compound, space group, case, method, remark, result
Hg1 Mg3 Te4, P-43m, "V_Mg migration, ion charge: 2, path: the easiest", ML-r²SCAN+rVV10 on a learned potential's paths, -, E_mig 0.83 eV
Ba1 I2 O6, P2_1, -, "ML-HSE06, on the structure from r²SCAN+U", -, optical dielectric constant ε∞ calculated with HSE06 3.24
As4 Mg1, P4_12_12, point defect Se_As, ML-HSE06 hybrid DFT, further charges may be stable, (+1/0) level relative to the valence band maximum 1.12 eV
MgGe2S5, P-1, "(100) surface, from the bulk band edges", ML-r2SCAN meta-GGA, -, IP 6.57 eV
Ni(001) on Li3PO4(010) (lithiophosphate structure), -, -, ML-r²SCAN+rVV10, this method failed a lab check, work of interfacial separation per unit area 0.80 J/m²
amorphous Hf0.86Mg0.14O1.376N0.323, -, -, ML-r²SCAN with HSE06's shift, a learned potential made the glass; this method failed a lab check, predicted optical band gap (Tauc) 4.03 eV
Cr3FeGe4, R3, (10-14) surface, ML-RPBE, -, "CH3 adsorption energy using the revised PBE functional of Hammer, Hansen and Nørskov 0.67 eV"
Hg6SiSe8, P-42m, -, ML-r²SCAN+rVV10, -, average electron effective mass 0.073 m_0
TaNi2Ga/6H-SiC(000-1), -, -, ML-r2SCAN meta-GGA, -, interfacial energy 1.67 J/m²
Sr1 Te4 Y2, Pnma, -, ML-r²SCAN+rVV10, -, bulk modulus B 43.5 GPa
Pd3B on ZnS(001), -, -, ML-r2SCAN meta-GGA, -, interfacial energy 1.03 J/m²
Mn5 Si2, P4_12_12, -, ML-r2SCAN meta-GGA, -, bulk modulus B 96 GPa
Fm-3m MgS(100) on Fm-3m AgCl(100), -, -, ML-r²SCAN+rVV10, this method failed a lab check, interface separation energy 0.76 J/m²
Ca2 In1 Sn2, P4/mbm, -, ML-r2SCAN meta-GGA, -, ħω_p 3.83 eV
AlP0.625As0.375/Al0.0625In0.9375P heterojunction grown on InP(001), -, -, ML-HSE06 + spin-orbit coupling, this method failed a lab check, conduction band offset (In0.9375Al0.0625P relative to AlAs0.375P0.625) 0.02 eV
La4Rh3 on GaN(10-10), -, -, ML-r²SCAN with HSE06 band edges, this method failed a lab check, φBn 0.94 eV
Fm-3m ThGe(100) deposited on I-42d silver gallium telluride (110), -, -, ML-r²SCAN+rVV10, this method failed a lab check, interface separation energy 1.01 J/m²
MgSiO3, Pbca, Se on Si's site, ML-r²SCAN with HSE06 band edges, further charges may be stable, (+1/0) level relative to the valence band maximum 2.17 eV
iron(110)/Co-terminated cobalt monosilicide (111), -, -, ML-r²SCAN+rVV10, this method failed a lab check, work of interfacial separation per unit area 4.08 J/m²
S1 Se3 W2, P-6m2, "S–Se antisite pair, charge: 0", ML-r²SCAN+rVV10, -, swap energy ΔE_swap for two nearby atoms -0.17 eV
Ga1 O8 Ta1 Ti2, P2/c, (111)-oriented surface, ML-r²SCAN+D4, -, IP 7.60 eV
amorphous Fe77B18P5, -, -, ML-r2SCAN meta-GGA, a learned potential made the glass; the modulus is about 15% above a fully relaxed glass's, elastic modulus 170 GPa
amorphous Al0.7Ba0.3O1.35 on Si, -, -, ML-r²SCAN with hybrid band edges, a learned potential made the glass; this method failed a lab check, conduction band discontinuity (Al0.7Ba0.3O1.35 relative to Si) 1.65 eV
Fe17 Pt12, I-43m, -, ML-r2SCAN meta-GGA, -, predicted electronic band gap 0.00 eV